Learned estimates of DFT results (not simulated directly):

When Ni₂RhSe₆ [C2/m, No. 12] is calculated with ML-r2SCAN+rVV10, the plasma frequency is 2.8 eV.
We ran ML-r2SCAN+rVV10 on Nb₂SiTe₄ (010) [P1̄, No. 2] and found that its surface energy is 0.2 J/m².
We ran ML-r2SCAN on Ir₂MgSiTi₂Zn₂ [P4̄m2, No. 115] and found that its bulk modulus is 175 GPa.
We ran ML-HSE06 on Au₃Ba₈IrO₂₄Ta₄ [Pnma, No. 62] (remark: without LO-TO splitting) and found that its highest zone-center phonon frequency is 874 cm⁻¹.
When Bi₃Sc₂ (101̄1) [P6₃/mmc, No. 194] is calculated with ML-r2SCAN, the work function is 4.2 eV.
We ran ML-r2SCAN+rVV10 with HSE06 band edges on Fm-3m BaS(100) on I41/amd YVO4(100) and found that its valence offset (film less substrate) is 2.9 eV.
When RbOH [P21/m] is calculated with ML-r2SCAN+rVV10, the predicted band gap is 4.1 eV.
We ran ML-r2SCAN+rVV10 with HSE06 band edges on monolayer phosphorene on Ru(0001) (remark: this method failed a lab check) and found that its electron barrier is 0.5 eV.
When C₆O₁₇Sb₂₄Zn₁₀ [P6̄m2, No. 187] is calculated with ML-r2SCAN, the plasma energy in r2SCAN is 1.6 eV.
When Cl₁₈RbRe₃Tl₂ [P4̄m2, No. 115] is calculated with ML-HSE06, the predicted band gap is 1.6 eV.
When Bi₂C₄O₆ [C2/m, No. 12] is calculated with ML-r2SCAN+U, the predicted band gap is 2.7 eV.
When amorphous Co₀.₃Zr₀.₁₆Si₀.₅₄ is calculated with ML-r2SCAN (remark: a learned potential made the glass), the formation energy is -0.4 eV/atom.